Surrogate-model predictions

According to ML-predicted DFT-HSE06, a Mg-for-Hf substitution neighboring an O-on-Zr antisite in ordered Hf0.5Zr0.5O2 (#7) (ordered alloy phase) (remark: shallow levels aren't counted) has a (0/−) defect level above the top of the valence band of 1.59 eV. At the ML-DFT-HSE06 level, a Ba-for-Si substitution neighboring a C-for-N substitution in sinoite (Si2N2O) (remark: shallow levels aren't counted) shows a (3+/2+) defect level above the top of the valence band of 0.08 eV. At the ML-estimated DFT-HSE06 level, a substitutional Ag impurity neighboring a substitutional Te impurity in c-Si (remark: shallow levels aren't counted) shows a (0/−) defect level above the top of the valence band of 0.91 eV. At the ML-predicted DFT-HSE06 level, a B-for-In substitution neighboring a vacancy on the P sublattice in ZB InP (remark: shallow levels aren't counted) shows a (0/−) defect level above the top of the valence band of 1.3 eV. According to ML-estimated DFT-HSE06, a P-for-N substitution neighboring C in an interstitial position in hexagonal GaN (remark: shallow levels aren't counted) has a (4+/3+) defect level above the top of the valence band of 0.08 eV. At the surrogate DFT-HSE06 level, F on C's site next to N on C's site in 3C-SiC (F-43m) (remark: shallow levels aren't counted) shows a (4+/2+) defect level above the top of the valence band of 0.53 eV. At the surrogate DFT-HSE06 level, interstitial Fe next to interstitial H in hexagonal La2O3 (P-3m1) (remark: shallow levels aren't counted) shows a (+/0) defect level above the top of the valence band of 3.19 eV. According to estimated DFT-HSE06, a Li-for-Ge substitution neighboring a Zn-for-Ge substitution in rutile GeO2 (remark: shallow levels aren't counted) has a (−/2−) defect level above the top of the valence band of 1.54 eV. According to surrogate DFT-HSE06, a F-for-O substitution neighboring a Sc-for-Ti substitution in anatase TiO2 (#141) (remark: shallow levels aren't counted) has a (+/0) defect level above the top of the valence band of 0.74 eV. At the ML-predicted DFT-HSE06 level, a Ga-for-B substitution neighboring a Zr-for-B substitution in cubic BN (remark: shallow levels aren't counted) shows a (0/−) defect level above the top of the valence band of 4.96 eV. At the surrogate DFT-HSE06 level, a Ta-for-Ga substitution neighboring a vacancy on the As sublattice in CuAu-type In0.5Ga0.5As (ordered alloy phase) (remark: shallow levels aren't counted) shows a (2+/+) defect level above the top of the valence band of 0.16 eV. At the ML-DFT-HSE06 level, a C-for-O substitution neighboring an I-for-O substitution in monoclinic HfO2 (remark: shallow levels aren't counted) shows a (7+/5+) defect level above the top of the valence band of 1.85 eV. According to ML-DFT-HSE06, a Na-for-Al substitution neighboring an O-for-N substitution in w-AlN (remark: shallow levels aren't counted) has a (+/0) defect level above the top of the valence band of 0.65 eV. At the ML-predicted DFT-HSE06 level, Be in an interstitial position neighboring Na in an interstitial position in cubic ZnS (remark: shallow levels aren't counted) shows a (3+/+) defect level above the top of the valence band of 1.97 eV. At the ML-predicted DFT-HSE06 level, a La-for-Zn substitution neighboring a Ni-for-Zn substitution in zinc-blende ZnSe (remark: shallow levels aren't counted) shows a (0/−) defect level above the top of the valence band of 2.1 eV. At the estimated DFT-HSE06 level, a Sc-for-Zn substitution neighboring interstitial Ga in indium gallium zinc oxide InGaZnO4 (#10) (ordered alloy phase) (remark: shallow levels aren't counted) shows a (2+/0) defect level above the top of the valence band of 2.87 eV. According to ML-DFT-HSE06, a Ti-for-Sn substitution neighboring H in an interstitial position in rutile SnO2 (remark: shallow levels aren't counted) has a (2+/+) defect level above the top of the valence band of 0.04 eV. According to ML-estimated DFT-HSE06, a Re-for-Hf substitution neighboring Ni in an interstitial position in hafnon (HfSiO4) (remark: shallow levels aren't counted) has a (3−/5−) defect level above the top of the valence band of 7.12 eV. According to surrogate DFT-HSE06, N on S's site next to Si on Mo's site in 2H-MoS2 (P63/mmc) (remark: shallow levels aren't counted) has a (0/−) defect level above the top of the valence band of 0.21 eV. At the ML-DFT-HSE06 level, Hf on Si's site next to La on Si's site in β-Si3N4 (P63/m) (remark: shallow levels aren't counted) shows a (+/0) defect level above the top of the valence band of 0.66 eV. According to ML-predicted DFT-HSE06, As on O's site next to Hf on La's site in rhombohedral LaAlO3 (R-3c) (remark: shallow levels aren't counted) has a (6+/4+) defect level above the top of the valence band of 1.06 eV. At the ML-DFT-HSE06 level, a substitutional As impurity neighboring Cu in an interstitial position in C (#227) (remark: shallow levels aren't counted) shows a (+/0) defect level above the top of the valence band of 2.68 eV. At the ML-DFT-HSE06 level, a Ni-for-Ge substitution neighboring a P-for-Ge substitution in zinc-blende Si0.5Ge0.5 (#216) (ordered alloy phase) (remark: shallow levels aren't counted) shows a (0/−) defect level above the top of the valence band of 0.59 eV. According to surrogate DFT-HSE06, an In-for-Mg substitution neighboring a Zr-for-Mg substitution in magnesium oxide MgO (#225) (remark: shallow levels aren't counted) has a (0/−) defect level above the top of the valence band of 6.34 eV.